Estimates from a network trained on simulations (not first-principles results).

- Y12Ni6Si (Im-3): ML-r²SCAN vt 2.18 km/s